Estimates, from a fitted model

Columns: ML-estimated band gap [electron volts]; ML-estimated bulk modulus [GPa]; ML-estimated volume per atom V₀ [Å³ per atom]; ML-estimated enthalpy of formation [eV per atom]
Bi2Mn2Sr: 0.22 37.1 29 -0.38
BiNaSrSe3: 1.1 34.4 28 -1.2
Fe2ScYO6: 1.9 177 11.2 -2.8
Zr0.98Cu0.02O2: 5.0 179 11.4 -3.8
CuTb2CsSe4: 1.6 47.1 27 -1.7
Rb2Pt0.3Pd0.7I6: 1.1 14.3 39 -0.9
Rb3P2Br9: 2.6 12.9 34 -1.1
HoScTe3: 0.50 44.2 30 -1.5
H2PbC2N2Cl2O2: 4.1 21.8 14.8 -0.66
Zn0.69Hg3.31Se4: 0.44 56 27 -0.31
AgAl0.27Ga0.73O2: 2.6 170 12.0 -1.7
BiAsSe3: 0.9 37.9 26 -0.21
Rb0.3Cs0.7PbI3: 1.9 11.6 45 -1.1
Cu2RbBr3: 3.7 15.9 28 -1.0
Pb4SeI3Br9: 2.1 18.4 34 -0.66
Na0.32Sb2Se2.7S0.3: 1.1 32.7 27 -0.35
Ca0.95Ba0.05AgAs: 0.50 66 22 -0.8
K1.8Rb0.2Hg3S4: 2.4 27.7 27 -0.68
Hf2Ca5N6: 2.0 108 15.8 -1.4
In0.6Al1.4S3: 3.3 39.5 22 -1.2
PSnO: 0.9 29.2 19.2 -1.0
Ca2MgSi1.84Ge0.16O7: 6.8 101 12.8 -3.3
CrY2I2O11: 2.7 66 13.9 -1.9
Ga0.02In0.98P: 1.4 69 25 -0.35
Na2CaSn2Se6: 2.2 23.0 29 -1.0
Eu2TeO6: 3.1 134 13.1 -2.6
InHg4As1.4Br4.6: 2.2 22.3 30 -0.54
CoGa3Te5: 0.9 36.7 28 -0.41
RbSbO4S4N4: 2.9 15.6 18.4 -0.46
KCd4Ga5O12: 2.8 118 13.2 -1.9
CsTi0.2W1.8O6 (space group #227): 3.2 86 15.6 -2.3
CdCo2O3.8Se0.2: 2.3 167 11.4 -1.3